Surrogate-model predictions for possibly hypothetical materials:

Within an ML model of a dielectric-dependent hybrid with spin–orbit coupling, the NaTaO₃/BaTiO₃ interface (substrate: NaTa₀.₅Sb₀.₅O₃(001)) (remark: this method failed a lab check) is found to have a ΔE_c (BaTiO₃ relative to NaTaO₃) of -0.56 eV.
Within ML-r2SCAN+rVV10, Ba₂PCl(0001) covered by HfS₂(0001) (remark: this method failed a lab check) is found to have an interfacial work of separation of 0.26 J m-2.
SnCoCl4 (I41/amd) was studied in ML-r2SCAN+U+rVV10, where its m_e* equals 13.0 m_0.
Ho₁₅Ir₆Ni₂RuTc (I4̄m2) was studied in ML-r2SCAN, where its B_0 equals 92 GPa.